Machine-learning estimates, not calculations

* strontium pyroborate (001) (P21/c)/BiAlO3(11-20) (R3c): ML-predicted r²SCAN+rVV10 interface separation energy 1.39 J/m^2
* P-3m1 ZrTe2(0001) on P-31m CdAs2O6(10-10): ML-predicted r²SCAN+rVV10 (remark: this method failed a lab check: work of separation) interface separation energy 0.35 J/m^2